## LiCu2PS4 in Pmn21, (110) surface
ML-DFT (r2SCAN) results
surface formation energy: 0.24 J/m^2

## InFeO₃ (021) in C2/m
ML-DFT (r2SCAN) results
surface formation energy: 1.15 J/m^2